A fitted model's guesses for known or invented materials (not first-principles results).

Calculations on the largely disordered Zr3Al/a-HfO2 interface with ML-r2SCAN meta-GGA (remark: a learned potential made the glass; this method failed a lab check) yield an effective work function of 3.55 eV. Calculations on Ni3Ir on amorphous Al2O3 with ML-r2SCAN meta-GGA (remark: a learned potential made the glass; this method failed a lab check) yield an effective work function of 4.47 eV.